Estimated by a model fitted to DFT

crystal & method & remark & work of separation [J/m²] \\
\hline
Pm-3m Ni3Ge(100) on Pnma SrCaSn(100) & ML-r2SCAN+rVV10 & this method failed a lab check: work of separation & 1.9 \\
hexagonal NiAs (10$\bar{1}$1) deposited on hexagonal Ti$_2$InN (10$\bar{1}$0) & ML-r2SCAN+rVV10 & - & 2.05 \\
cubic Co$_2$FeSi (111) deposited on monoclinic Ni$_3$Sn$_4$ (001) & ML-r2SCAN+rVV10 & - & 3.59 \\
Im-3m Cr(110) on Pm-3n Mo3Si(100) & ML-r2SCAN+rVV10 & - & 4.43 \\